ML-r2SCAN gives LiAl<sub>2</sub>Ge [Fm-3m] a resistivity at 300 K of 11.4 μΩ cm.
ML-r2SCAN predicts that ordered ZrSn<sub>0.5</sub>Ge<sub>1.5</sub> [Pmma] has a resistivity at 300 K of 26.9 μΩ cm.